ML estimates for materials that may not exist (not simulated directly):

Ti₄N₅ (C2/m, monoclinic) by ML-DFT-r2SCAN -> ΔHf -1.73 eV per atom
Al₂Ge₂O₇ (P4₃2₁2, tetragonal), at T = 300 K by ML-DFT-r2SCAN -> lattice contribution to thermal conductivity in the isotopically pure limit 10.2 W/m-K